Estimated by a model fitted to DFT

Compound  Symmetry  System  Method  Remark  Result
2H-WS2  P63/mmc  Cu substituting for W next to C at a site normally held by S  surrogate HSE06  shallow levels aren't counted  thermodynamic charge transition level (0/-1) from the valence band 0.39 eV
bixbyite In2O3  Ia-3  nearest-neighbour configuration of Y occupying one In site and the Ca_In substitutional defect  estimated HSE06  shallow levels aren't counted  +1/0 level relative to the VBM 0.42 eV
zinc-blende BAs  -  Ag in place of one B atom paired with a Mg_B substitution  ML-predicted HSE06  shallow levels aren't counted  0/-1 level relative to the VBM 0.53 eV
C-type Y2O3  -  Y vacancy directly beside Mn substituting for Y  ML-predicted HSE06  shallow levels aren't counted  thermodynamic 0/-1 level above the valence band 1.69 eV
α-quartz GeO2  -  Cl replacing an O atom paired with a Ti_Ge substitution  surrogate HSE06  shallow levels aren't counted  thermodynamic +1/0 level above the valence band 5.12 eV
zinc-blende SiGe  -  Ga_Si-Fe_i complex, an ordered alloy  ML-predicted HSE06  shallow levels aren't counted  ε(+1/0) referenced to the valence band edge 0.02 eV
alpha-Al2O3  R-3c  lithium in place of one aluminum atom paired with a H_i interstitial  ML-HSE06  shallow levels aren't counted  0/-1 thermodynamic level (from VBM) 1.15 eV
wurtzite AlN  P63mc  Fe interstitial and Ge on the Al sublattice side by side  ML-estimated HSE06  shallow levels aren't counted  position of the +2/+1 level above the VBM 2.69 eV
InGaZnO4  P2/m  nearest-neighbor pair of Ta on the Zn site and Sc in place of one Zn atom, an ordered alloy  ML-HSE06  shallow levels aren't counted  transition level above valence band (+3/+2) 2.42 eV
orthorhombic Si2N2O  -  O-on-N substitution and I occupying one N site side by side  ML-estimated HSE06  shallow levels aren't counted  -1/-3 ionization level above the VBM 6.21 eV
HfZrO4  Pc  complex of Cd at a site normally held by Hf and one Na atom in place of a host Hf atom at nearest-neighbour separation, an ordered alloy  surrogate HSE06  shallow levels aren't counted  +1/0 level relative to the VBM 0.71 eV
ZB GaAs  -  substitutional W on the Ga sublattice beside La replacing a Ga atom  ML-HSE06  shallow levels aren't counted  E(0/-1) − E_VBM 1.29 eV
C-type Sc2O3  -  substitutional Br on the O site as a nearest neighbour of the Nb_Sc substitutional defect  ML-predicted HSE06  shallow levels aren't counted  +1/0 level relative to the VBM 4.89 eV
monoclinic HfO2  -  nearest-neighbor pair of a silicon atom occupying an oxygen site and rhenium replacing a hafnium atom  ML-HSE06  shallow levels aren't counted  thermodynamic -2/-3 level above the valence band 5.21 eV
anatase TiO2  -  nearest-neighbour configuration of the Lu-on-Ti substitution and a single Ag atom replacing Ti  surrogate HSE06  shallow levels aren't counted  position of the +1/0 level above the VBM 0.77 eV
cubic BN  -  one F atom in place of a host N atom and the H interstitial on neighbouring sites  surrogate HSE06  shallow levels aren't counted  0/-1 level, VBM-referenced 5.02 eV